monoclinic Mg3Ni4Sc9Y4 in Pm by ML-r²SCAN => single-crystal elastic constant C13 42 GPa